Neural-network predictions for real and hypothetical materials (not simulated directly)

[ML-r²SCAN] largely disordered IrSc/a-Al₂O₃ interface, interfacial oxygen 4.5 nm⁻² (remark: a learned potential made the glass): W_sep (unrelaxed) = 3.78 J/m^2
[ML-r²SCAN+rVV10] C in P6₃/mmc, isolated Te solute atom: solution energy relative to the elemental solute = 7.35 eV
[ML-r²SCAN] Ge7Si9 in Pm, (101) surface: ionization energy = 5.00 eV
[ML-r²SCAN] ordered AgGa₀.₅Al₁.₅ in P6₃/mmc: rigidity modulus = 27.7 GPa
[ML-r²SCAN+rVV10 with HSE06 band edges] chalcopyrite AlCuTe₂, tellurium self-interstitial (remark: further charges may be stable): (+1/0) donor level above the valence band = 0.23 eV
[ML-RPBE] ZrIrGa2 in Cmcm, (100) surface: H adsorption energy (RPBE) = -0.50 eV
[ML-r²SCAN] AgCoLa₂Ca₁₀ in P4/nmm, (110) slab: surface energy per unit area = 0.55 J/m^2
[ML-r²SCAN with HSE06 band edges] cuspidine (Ca₄Si₂O₇F₂), chlorine-on-oxygen substitution (remark: further charges may be stable): (0/-1) acceptor level above the valence band = 5.17 eV
[ML-r²SCAN+rVV10 with HSE06 band edges] cubic PbSe(100) deposited on tetragonal SnO₂(110): valence band offset (PbSe relative to SnO₂) = 3.27 eV
[ML-r²SCAN] La3Y2Te2Se4 in R-3m, (11-20) surface: Ead of H using r²SCAN = -0.53 eV
[ML-r²SCAN] CdAg₂SiTe₄ in I4̄2m, neutral tellurium monovacancy, Te-rich: E_form = 1.91 eV
[ML-r²SCAN with HSE06 band edges] Li2Sc2TeS3 in Fmm2, Sc on S's site, in the growth that favours it most (remark: further charges may be stable): formation energy (EF = Eg/2) = 2.10 eV
[ML-HSEsol] CaTlBr₃ in Cmcm: static k value = 11.9
[an ML model of a dielectric-dependent hybrid with spin–orbit coupling] BaTiO₃/LaGa₀.₂₅Sc₀.₇₅O₃ interface on a (001) LaGa₀.₂₅Sc₀.₇₅O₃ substrate (remark: this method failed a lab check): conduction band offset (LaGa₀.₂₅Sc₀.₇₅O₃ relative to BaTiO₃) = 2.96 eV
[ML-r²SCAN with HSE06 band edges] HfOs on diamond(001) (remark: this method failed a lab check): n-type barrier height = 4.32 eV
[ML-r²SCAN] nadorite (PbSbO₂Cl): optical dielectric constant calculated with r2SCAN = 5.10